Estimates, from a fitted model

For each compound: ML-estimated bulk modulus [GPa]; ML-estimated volume per atom [Å³]
GdSbO4 [I4_1/a] is 143, 13.1
ClO3 is 10.4, 15.3
DyGaGe [I4_1md] is 82, 20
NaAlGe2O6 [C2/c] is 117, 10.9
Na(GaAs3)4 is 41.7, 23
EuBiO3 is 109, 15.2
SrSb2 is 32.9, 31
Al0.4Ga0.4Co6.32W0.88 [Pm-3m] is 210, 11.6
Ag9Au2S7 is 50, 19.7
CsPdF3 is 51, 17.7
BaSnN2 is 89, 18.1
Sb3IO is 31.1, 28
Tl2S3 is 23.9, 26
Ho3HPt3O11 is 196, 11.5
Sn2Mo3C is 172, 15.9
Nb6.4Fe6.6 is 215, 14.4